Estimates from a network trained on simulations for materials that may not exist (not calculations)

When the (130) surface plane of CaCuC (Cmcm) is calculated with ML-vdW-DF3-opt2, the surface formation energy is 0.9 J/m2.
When Hf0.87B0.07Al0.06O1.935 glass is calculated with ML-r²SCAN with HSE06's shift (remark: a learned potential made the glass; this method failed a lab check), the predicted optical band gap (Tauc) is 5.5 eV.